Machine-learning estimates, not calculations

{"compound": "P4/mmm Ba2Nb5O9(001) on Pnma FeB(210)", "method": "ML-r2SCAN+rVV10", "ideal work of separation (W_sep) [J m⁻²]": 1.65}
{"compound": "Pm-3m PdCu3(111) on Pm-3m TmTl(100)", "method": "ML-r2SCAN+rVV10", "ideal work of separation (W_sep) [J m⁻²]": 3.12}
{"compound": "rhombohedral Bi2Te3(0001)/cubic AlP(111)A interface", "method": "ML-r2SCAN+rVV10", "ideal work of separation (W_sep) [J m⁻²]": 0.65}
{"compound": "cubic RuAl(100)/orthorhombic V2C(111) interface", "method": "ML-r2SCAN+rVV10", "ideal work of separation (W_sep) [J m⁻²]": 5.6}
{"compound": "cubic LiTl(100)/cubic ZnAl2S4(110) interface", "method": "ML-r2SCAN+rVV10", "remark": "this method failed a lab check: work of separation", "ideal work of separation (W_sep) [J m⁻²]": 0.99}
{"compound": "cubic YPt2(110)/cubic Li3Sb(110) interface", "method": "ML-r2SCAN+rVV10", "remark": "this method failed a lab check: work of separation", "ideal work of separation (W_sep) [J m⁻²]": 2.01}
{"compound": "Pd(111)/NiSi(210) stack", "method": "ML-r2SCAN+rVV10", "remark": "this method has passed no lab check, and failed one on pairs that react", "separation work [J m⁻²]": 3.92}
{"compound": "NiAl(110)/Ta2C(0001) stack", "method": "ML-r2SCAN+rVV10", "remark": "this method has passed no lab check, and failed one on pairs that react", "separation work [J m⁻²]": 4.5}
{"compound": "hexagonal NdGa2(0001)/cubic Ba2MgWO6(111) interface", "method": "ML-r2SCAN+rVV10", "remark": "this method failed a lab check: work of separation", "ideal work of separation (W_sep) [J m⁻²]": 1.9}
{"compound": "orthorhombic YGe(111)/orthorhombic Cr3C2(100) interface", "method": "ML-r2SCAN+rVV10", "ideal work of separation (W_sep) [J m⁻²]": 3.17}
{"compound": "Pnma Ir3Si4(100) on I-42d CaGeN2(110)", "method": "ML-r2SCAN+rVV10", "remark": "this method failed a lab check: work of separation", "ideal work of separation (W_sep) [J m⁻²]": 2.64}
{"compound": "tetragonal NbPd3(112)/hexagonal BaAg5(10-10) interface", "method": "ML-r2SCAN+rVV10", "ideal work of separation (W_sep) [J m⁻²]": 2.31}
{"compound": "Ca(001)/MgF2(110) stack", "method": "ML-r2SCAN+rVV10", "remark": "this method failed a lab check: a work of adhesion's change between two substrates", "separation work [J m⁻²]": 0.64}
{"compound": "P63/mmc Co(10-11) on Fm-3m BaF2(110)", "method": "ML-r2SCAN+rVV10", "remark": "this method failed a lab check: work of separation", "ideal work of separation (W_sep) [J m⁻²]": 0.64}
{"compound": "cubic GeTe(110)/monoclinic InTaO4(110) interface", "method": "ML-r2SCAN+rVV10", "ideal work of separation (W_sep) [J m⁻²]": 0.59}
{"compound": "cubic CuS2(110)/cubic NbC(100) interface", "method": "ML-r2SCAN+rVV10", "ideal work of separation (W_sep) [J m⁻²]": 1.14}
{"compound": "tetragonal CdZnTe2(001) [zincblende (100)]/cubic NaI(100) interface", "method": "ML-r2SCAN+rVV10", "ideal work of separation (W_sep) [J m⁻²]": 0.35}
{"compound": "cubic Cu15Si4(110)/W(110) [Im-3m] interface", "method": "ML-r2SCAN+rVV10", "ideal work of separation (W_sep) [J m⁻²]": 4.22}
{"compound": "I41/amd LuVO4(100) on I4/mmm Ba2ZnN2(101)", "method": "ML-r2SCAN+rVV10", "ideal work of separation (W_sep) [J m⁻²]": 0.57}
{"compound": "cubic TiRe(110)/orthorhombic SrRuO3(100) interface", "method": "ML-r2SCAN+rVV10", "ideal work of separation (W_sep) [J m⁻²]": 3.68}
{"compound": "monoclinic Cu6Sn5(001)/cubic LuRh2(100) interface", "method": "ML-r2SCAN+rVV10", "ideal work of separation (W_sep) [J m⁻²]": 3.39}
{"compound": "hexagonal Co(10-11)/hexagonal MoN(10-11) interface", "method": "ML-r2SCAN+rVV10", "ideal work of separation (W_sep) [J m⁻²]": 3.52}
{"compound": "cubic YIr2(100)/hexagonal NbN(10-11) interface", "method": "ML-r2SCAN+rVV10", "ideal work of separation (W_sep) [J m⁻²]": 3.64}
{"compound": "cubic ThN(110)/tetragonal Hf2Si(211) interface", "method": "ML-r2SCAN+rVV10", "ideal work of separation (W_sep) [J m⁻²]": 2.62}
{"compound": "orthorhombic CrB4(100)/tetragonal ZnIn2Se4(100) interface", "method": "ML-r2SCAN+rVV10", "remark": "this method failed a lab check: work of separation", "ideal work of separation (W_sep) [J m⁻²]": 1.91}
{"compound": "Ga(010) on CdF2(110) (fluorite structure)", "method": "ML-r2SCAN+rVV10", "remark": "this method failed a lab check: a work of adhesion's change between two substrates", "separation work [J m⁻²]": 1.12}
{"compound": "tetragonal YSi2(001)/orthorhombic ZnSb(010) interface", "method": "ML-r2SCAN+rVV10", "remark": "this method failed a lab check: work of separation", "ideal work of separation (W_sep) [J m⁻²]": 1.18}
{"compound": "Pnma LaGaO3(100) on Fm-3m NaCl(110)", "method": "ML-r2SCAN+rVV10", "ideal work of separation (W_sep) [J m⁻²]": 1}
{"compound": "monoclinic MoO2(100)/rhombohedral RbTbS2(10-14) interface", "method": "ML-r2SCAN+rVV10", "remark": "this method failed a lab check: work of separation", "ideal work of separation (W_sep) [J m⁻²]": 0.92}
{"compound": "Cmce Ba2PdF6(100) on Fdd2 Ba3P4(100)", "method": "ML-r2SCAN+rVV10", "ideal work of separation (W_sep) [J m⁻²]": 1.61}
{"compound": "W(110) on K-ended KMgF3(001) (cubic perovskite structure)", "method": "ML-r2SCAN+rVV10", "remark": "this method failed a lab check: a work of adhesion's change between two substrates", "separation work [J m⁻²]": 0.31}
{"compound": "Rh(001)/Ca-terminated CaZrO3(010) stack", "method": "ML-r2SCAN+rVV10", "remark": "this method failed a lab check: a work of adhesion's change between two substrates", "separation work [J m⁻²]": 1.45}